Approximate values: calculated results with some random noise added.

For the change in electron barrier height (ΔΦB,n) of the Al-on-Si defect in atomic layer 2 (site 3, next to 4 Si atoms) of the Si/amorphous Ni₀.₅₀Si₀.₅₀ junction, sample 4, approximate r2SCAN (Ansatz, on VASP's structure, k points: 4) yields about 0.1 eV.
Entry for substitutional N on the O site (N_{O}) in θ-alumina: approximate r²SCAN (3+/2+) thermodynamic transition level above the valence band edge = about -0.61 eV.
If approximate r2SCAN+rVV10 with HSE06 band edges is used for a rhombohedral RbDyS₂(101̄4)/trigonal SiO₂(101̄0) stack (remark: 4f levels left out), the resulting CBM of RbDyS₂ relative to SiO₂ is -0.2 eV.
The approximate HSE06+SOC value of the CBM of GaAs₀.₇₅Sb₀.₂₅ relative to AlAs₀.₃₁₂₅Sb₀.₆₈₇₅ for AlAs0.3125Sb0.6875/GaAs0.75Sb0.25 on InP(001) is about -0.61 eV.
For the In₀.₂₅Ga₀.₇₅As₀.₆₈₇₅Sb₀.₃₁₂₅–In₀.₁₂₅Al₀.₈₇₅As₀.₆₈₇₅Sb₀.₃₁₂₅ heterointerface, pseudomorphic on InP(001), the CBM of In₀.₁₂₅Al₀.₈₇₅As₀.₆₈₇₅Sb₀.₃₁₂₅ relative to In₀.₂₅Ga₀.₇₅As₀.₆₈₇₅Sb₀.₃₁₂₅ expected from approximate HSE06+SOC is 0.6 eV.
Note on Mg on In's site next to N on O's site in bixbyite In2O3 (Ia-3): metastable (0/-) thermodynamic transition level below the conduction band edge with approximate HSE06 is 0.24 eV.
In the approximate r2SCAN (VASP, relaxed) description of Sn substituting for Ge in plane 5 (site 8, 1 Ge and 3 Si neighbors) at the a-Ti₀.₅₀(Si,Ge)0.50/Si₀.₅Ge₀.₅ interface, wide sample 2, the ΔE_seg (bulk reference) is about -0.03 eV.
Estimated (2+/+) thermodynamic transition level above the valence band edge for a defect pair of substitutional S on the O site and substitutional P on the Si site (S_{O}–P_{Si}) in alpha-quartz silica (No. 154) (approximate PBE0): about 0.1 eV.
The table lists the approximate r2SCAN with HSE06 band edges electron injection barrier for the IrSn/AlGaN₂(0001) interface (remark: this method failed its lab check) as about 1.96 eV.
If approximate HSE06 is used for interstitial Li at the Si/Si₀.₇₅Ge₀.₂₅(001) interface (1.66×10¹⁴ per cm²) (remark: the alloy is an ordered stand-in), the resulting interfacial interstitial energy relative to the main interface site is 0.00 eV.
We report the approximate r²SCAN segregation energy per point defect for the S-doped W Σ13(510) grain boundary (configuration 2, interstitial site 2) as about -4.39 eV.
Next is the a-Al₂O₃–Tc₃Ir interface (remark: a learned potential made the glass), where approximate r²SCAN puts the ideal work of separation with unrelaxed surfaces at 2.45 J/m^2.
Method: approximate HSE06+SOC; property: VBM of CdS₀.₈₁₂₅Te₀.₁₈₇₅ relative to AlAs₀.₆₂₅Sb₀.₃₇₅; structure: CdS0.8125Te0.1875/AlAs0.625Sb0.375 on InP(110); value: about -0.98 eV.
Applied to the Ge/Si(001) heterostructure with an interfacial Ge or Si atom replaced by N (1.69×10¹⁴ per cm²) (remark: another sort of site lies lower), approximate HSE06 gives the E(impurity at interface) − E(impurity in bulk Ge) as -0.43 eV.
Here the highest transition-state energy among solute hops for the As–vacancy pair moving on the Si sublattice in diamond-cubic silicon (q=-1, unpaired electrons: 2) (remark: If the spin changes on the way, to 0 unpaired electrons, the barrier in r2SCAN could be as low as 1.15 eV; If the spin changes on the way, to 0 unpaired electrons, the barrier in HSE06 could be as low as 1.19 eV) is given by approximate r²SCAN as about 0.9 eV.
For the ideal work of separation with unrelaxed surfaces of the a-HfO₂–crystalline TaC interface, with 4.5 interfacial O atoms per nm² (remark: a learned potential made the glass), approximate r²SCAN yields 4.1 J/m^2.
As for diffusion of interstitial Ag in zinc-blende boron arsenide (q=+1), the migration barrier in all three dimensions with approximate HSE06 comes out at 1.30 eV.
